A fitted model's guesses (not simulated directly):

ML-r2SCAN meta-GGA run on orthorhombic Al8 Co4 Fe1 Mn8 Si15 (space group Cmmm) finished: P(EF) = -20 %
ML-r2SCAN meta-GGA run on orthorhombic Ag2 Bi1 Mn1 S4 (space group Pmn2_1) finished: P(EF) = 100 %